Machine-learned estimates follow: all values approximate what the named method would give, and none is a calculation or measurement. Some random noise has been added.

The value we adopt for the ML-HSE06 interstitial trapping energy (energy before capture minus energy after, neutral charge states throughout) of one C atom in an interstitial position bound to a vacant site bordered by three In in substitutional positions in diamond-cubic germanium is about 3.9 eV.
At the ML-HSE06 level, the binding energy E$_b$ (neutral defects, energy cost of separating the pair) for Fe on Ge's site next to interstitial B in diamond-cubic Ge (Fd-3m) is about 2.39 eV.
The interstitial trapping energy (energy before capture minus energy after, neutral charge states throughout) that ML-HSE06 assigns to Si-I containing Zr at an interstitial site attached to the dopant-decorated vacancy ZnV is 3.3 eV.
Result for a pair made of La incorporated on the Si sublattice and Zr incorporated on the Ge sublattice (La_Si–Zr_Ge) in zinc blende SiGe (ordered alloy), ML-HSE06 level, binding energy Eb for neutral defects (energy released on pairing): 2.5 eV.
Entry for the beryllium–tin complex (Be_Si–Sn_Si) in zinc-blende Si0.5Ge0.5 (an ordered alloy): ML-HSE06 Eb (neutral defects, positive if bound) = about 0.6 eV.
If you need the pairing energy for neutral defects (positive means attraction) for Zn on Ge's site next to interstitial H in zinc-blende SiGe (F-43m, an ordered alloy), ML-HSE06 gives about 1.4 eV.
For a single Bi4V defect in Si-I after capturing an extra Li atom between lattice sites, we find the ML-HSE06 trap binding energy (last interstitial only, all species neutral, positive if trapped) to be 0.9 eV.
The ML-HSE06 data give the binding energy (energy cost of separating the pair) for neutral defects for F_Ge-V_Si in zinc-blende Si0.5Ge0.5 (F-43m, chemically ordered alloy) as about 2.0 eV.
The binding energy (positive if they attract) (between neutral defects) for a defect pair of an interstitial Fe atom and an interstitial vanadium atom in Si, according to ML-HSE06, is about 1.26 eV.
What does ML-HSE06 give for the pair binding energy (energy cost of separating the pair) for neutral defects of a Zr–S defect pair (Zr_Ge–S_i) in diamond-cubic germanium? 1.7 eV.
Q: What is the ML-HSE06 binding energy Eb for neutral defects (energy cost of separating the pair) for Mg on Ge's site next to Ta on Si's site in zinc-blende SiGe (F-43m, an ordered alloy)? A: 2.7 eV.
Q: What is the ML-HSE06 trapping energy (energy released when the neutral cluster binds one more neutral interstitial) for the Nb_i defect held at a vacancy with two S on neighbouring lattice sites in diamond cubic silicon (Fd-3m)? A: 2.3 eV.
For the Re_Ge–Na_i complex in diamond-cubic germanium (Fd-3m), the binding energy (positive if they attract) (between neutral defects) at the ML-HSE06 level of theory is about 1.0 eV.
Density functional theory with ML-HSE06 puts the binding energy E_b for neutral pair from neutral constituents (energy cost of separating the pair) for Ca on Ge's site next to P on Ge's site in zinc-blende SiGe (F-43m, an ordered alloy) at 1.4 eV.
